## amorphous Ba60La27Ti13 oxide
ML-r²SCAN+rVV10 results
remark: a learned potential made the glass
modulus of elasticity: 47.7 GPa

## Sc3RuC4 on top of GaN(000-1)
ML-r2SCAN meta-GGA results
specific interface energy γi: 0.17 J/m²

## Y3Os3Rh2 in P4/mmm
ML-r2SCAN meta-GGA results
elastic shear modulus: 63 GPa

## interface of NaTaO3 with PbHfxGe1−xO3 (x = 0.25), (001) orientation, at the in-plane lattice constant of Ba0.5Pb0.5HfO3
an ML model of a dielectric-dependent hybrid + SOC results
remark: this method failed a lab check
VBO (NaTaO3 − PbHf0.25Ge0.75O3): -0.59 eV